formula, theory, interfacial energy [J/m^2]
film of LaSe on Si(001), ML-r2SCAN, 0.9